Surrogate-model predictions

compound & case & functional & remark & depth of the 0/-1 level below the CBM [eV] \\
\hline
wurtzite AlN & substitutional indium on the aluminum sublattice paired with a Zn_Al substitution & ML-predicted HSE06 & shallow levels aren't counted & 4.65 \\